{"compound": "melt-quenched amorphous HfBOx (Hf:B = 54:46)", "method": "ML-DFT-r2SCAN", "remark": "a learned potential made the glass", "DC dielectric constant": 12}
{"compound": "amorphous Zr61Ti29La10 oxide", "method": "ML-DFT-r2SCAN", "remark": "a learned potential made the glass", "DC dielectric constant": 25}
{"compound": "amorphous Nb58B29Zn13 oxide", "method": "ML-DFT-r2SCAN", "remark": "a learned potential made the glass", "DC dielectric constant": 16}
{"compound": "melt-quenched amorphous GaSiOx (Ga:Si = 74:26)", "method": "ML-DFT-r2SCAN", "remark": "a learned potential made the glass", "DC dielectric constant": 9}
{"compound": "amorphous Zr95Nb5 oxynitride with 14% N", "method": "ML-DFT-r2SCAN", "remark": "a learned potential made the glass", "DC dielectric constant": 26}
{"compound": "melt-quenched amorphous lutetium barium oxide (Ba/(Lu+Ba) = 0.17)", "method": "ML-DFT-r2SCAN", "remark": "a learned potential made the glass", "DC dielectric constant": 15}
{"compound": "amorphous Si63Ge30Mg7 oxide", "method": "ML-DFT-r2SCAN", "remark": "a learned potential made the glass", "DC dielectric constant": 4.7}
{"compound": "amorphous Re65B19Si16 oxynitride with 46% N", "method": "ML-DFT-r2SCAN", "remark": "a learned potential made the glass", "DC dielectric constant": 13}
{"compound": "amorphous Bi34Te47S19", "method": "ML-DFT-r2SCAN", "remark": "a learned potential made the glass", "DC dielectric constant": 34}
{"compound": "melt-quenched amorphous WTiOx (W:Ti = 58:42)", "method": "ML-DFT-r2SCAN", "remark": "a learned potential made the glass", "DC dielectric constant": 16}
{"compound": "melt-quenched amorphous HfTaTiOx (Hf:Ta:Ti = 64:31:5)", "method": "ML-DFT-r2SCAN", "remark": "a learned potential made the glass", "DC dielectric constant": 19}
{"compound": "melt-quenched amorphous TaAlGaOx (Ta:Al:Ga = 53:43:4)", "method": "ML-DFT-r2SCAN", "remark": "a learned potential made the glass", "DC dielectric constant": 13}
{"compound": "melt-quenched amorphous Hf-Ba-Al-O-N (cation ratio Hf:Ba:Al = 64:22:14, N/(N+O) = 0.49)", "method": "ML-DFT-r2SCAN", "remark": "a learned potential made the glass", "DC dielectric constant": 18}
{"compound": "melt-quenched amorphous GeInOx (Ge:In = 60:40)", "method": "ML-DFT-r2SCAN", "remark": "a learned potential made the glass", "DC dielectric constant": 11}
{"compound": "melt-quenched amorphous Al–N–H (42 at.% Al, 35 at.% N and 23 at.% H, density 2.855 g/cm³)", "method": "ML-DFT-r2SCAN", "remark": "a learned potential made the glass", "DC dielectric constant": 8}
{"compound": "melt-quenched amorphous Si–C–O–H (45 at.% Si, 34 at.% C, 3 at.% O and 18 at.% H, density 2.116 g/cm³)", "method": "ML-DFT-r2SCAN", "remark": "a learned potential made the glass", "DC dielectric constant": 8}